Machine-learning estimates, not calculations

- ZrNi₃(101̄0) [P6₃/mmc] grown on BaI₂(100) [Pnma]: ML-predicted r²SCAN+rVV10 (remark: this method failed a lab check: work of separation) work of separation per unit area 0.88 J/m2
- SrHg(111) [Pm3̄m] grown on Na₂Se(111) [Fm3̄m]: ML-predicted r²SCAN+rVV10 (remark: this method failed a lab check: work of separation) work of separation per unit area 0.45 J/m2
- Ir(111) [Fm3̄m] grown on Mg(101̄0) [P6₃/mmc]: ML-predicted r²SCAN+rVV10 work of separation per unit area 3.45 J/m2
- IrO₂(101) [P4₂/mnm] grown on HfRu(111) [Pm3̄m]: ML-predicted r²SCAN+rVV10 work of separation per unit area 4.07 J/m2